Properties predicted by machine learning for materials that may not exist:

Calculations on amorphous Si84Al16 oxynitride with 29% N with ML-HSE06 hybrid DFT (remark: a learned potential made the glass) yield a predicted energy gap including band tails of 4.87 eV.
Calculations on amorphous Ge14Sb10S76 with ML-r2SCAN+D3 (remark: a learned potential made the glass) yield a predicted bandgap without tail states of 2.08 eV.
Calculations on amorphous Mg0.51Si0.44Al0.05O1.465 with ML-HSE06 hybrid DFT (remark: a learned potential made the glass) yield a predicted energy gap including band tails of 5.33 eV.
With ML-r2SCAN meta-GGA, we obtain for amorphous SiTiYOxNy (Si:Ti:Y = 74:14:12, O:N = 81:19) (remark: a learned potential made the glass) a predicted energy gap including band tails of 2.40 eV.
With ML-r2SCAN+D3, we obtain for amorphous Si0.22Sb0.19Te0.5Se0.09 (remark: a learned potential made the glass) a predicted bandgap without tail states of 1.33 eV.
Calculations on amorphous Ge0.43As0.32S0.25 with ML-r2SCAN+D3 (remark: a learned potential made the glass) yield a predicted bandgap without tail states of 1.31 eV.
With ML-HSE06 hybrid DFT, we obtain for amorphous Ge0.18Si0.13Se0.69 (remark: a learned potential made the glass) a predicted bandgap without tail states of 2.47 eV.
With ML-r2SCAN+D3, we obtain for amorphous Ga0.06Ge0.22Si0.2Te0.37Se0.15 (remark: a learned potential made the glass) a predicted bandgap without tail states of 1.28 eV.